Estimates from a network trained on simulations for possibly hypothetical materials

ML-r²SCAN+U gives spinel monocalcium ferrite (remark: without LO-TO splitting) a highest optical phonon frequency at Γ of 646 cm^-1.
ML-r²SCAN+rVV10 gives BPH₆ in Pmn2₁, no. 31 (remark: without LO-TO splitting) a highest optical phonon frequency at Γ of 2919 cm^-1.